Rough figures, taken from calculations and perturbed at random

We ran approximate r2SCAN on Be_i^+2 in bulk 2H-WS2 and found that its hopping barrier for long-range diffusion (within the (0 0 1) plane) is 1.29 eV.
When interstitial hydrogen beside selenium at a sulfur site in molybdenite (MoS2) (P63/mmc) is calculated with approximate HSE06, the binding energy (positive if they attract) (Fermi level at the conduction band's bottom) is 0.17 eV.
We ran approximate r2SCAN on interstitial Si [0] in AlAs (F-43m) (zinc-blende) (remark: At the highest saddle the closed shell isn't the lowest electronic state; If the spin changes on the way, to 2 unpaired electrons, the barrier in r2SCAN could be as low as 0.52 eV) and found that its migration barrier (in all three dimensions) is 0.81 eV.
When hafnium migration by the interstitial mechanism in CaF2 (Fm-3m) (fluorite-type, charge +2, unpaired electrons: 2) is calculated with approximate r2SCAN, the migration energy (in all three dimensions) is 2.68 eV.
When migration of interstitial zinc in SnO (P4/nmm) (tetragonal, charge +2) is calculated with approximate HSE06, the migration energy (within the (0 0 1) plane) is 0.38 eV.
We ran approximate HSE06 on the nearest-neighbour pair of Cl substituting for O and a single N atom replacing O in wurtzite ZnO and found that its binding energy of the 0 complex is 0.51 eV.
When a complex of P replacing a Si atom and P in place of one Si atom in Si2N2O (Cmc21) is calculated with approximate HSE06, the binding energy (positive if they attract) (P_Si(-1) + P_Si(-1) → P_Si–P_Si(-2)) is 0.25 eV.
When Ga at a site normally held by As as a nearest neighbour of N on the As sublattice in zinc-blende GaAs is calculated with approximate HSE06, the ε(-1/-2) referenced to the valence band edge is 0.95 eV.
When Sc on Zr's site next to Ta on Zr's site in monoclinic ZrO2 (P21/c) is calculated with approximate HSE06, the transition level for +1/0 relative to the VBM is 0.43 eV.
We ran approximate HSE06 on the Ge_Ga substitutional defect as a nearest neighbour of a single Zr atom replacing Ga in β-Ga2O3 and found that its Fermi-level-dependent binding energy at mid-gap is -0.27 eV.
When diffusing Mn interstitials [+2] in ZnSe (F-43m) (zinc-blende, unpaired electrons: 5) is calculated with approximate HSE06, the activation energy for migration (in all three dimensions) is 0.81 eV.
When Sr at a site normally held by Hf and F substituting for O side by side in Hf0.5Zr0.5O2 in hafnia's polar orthorhombic form, with Hf and Zr in alternate (001) planes is calculated with approximate HSE06 (remark: the host may rearrange around F_O–Sr_Hf(+1)), the position of the +1/-1 level above the VBM is 1.56 eV.